Neural-network predictions

AgKMn2Cl6 (C2/c) by ML-r²SCAN+U+rVV10 → effective mass of a hole (m*_h) 6 mₑ
K5AlO4 (Pca2_1) by ML-r2SCAN → effective mass of a hole (m*_h) 17 mₑ
SrCaYBiO6 (P-1) by ML-r2SCAN → effective mass of a hole (m*_h) 4 mₑ
Sr2HfZr2Mn3O14 (Pmc2_1) by ML-r2SCAN → effective mass of a hole (m*_h) 2.9 mₑ
Bi4SnTe7 (R-3m) by ML-r²SCAN+rVV10 → effective mass of a hole (m*_h) 0.27 mₑ
Ba4FeCoBi2O10 (P2_1) by ML-r²SCAN+U → effective mass of a hole (m*_h) 4 mₑ
Ra2NpCr3As3O20 (C2/c) by ML-r2SCAN → effective mass of a hole (m*_h) 18 mₑ
Cd2GeTe4 (P-42m) by ML-r²SCAN+rVV10 → effective mass of a hole (m*_h) 0.5 mₑ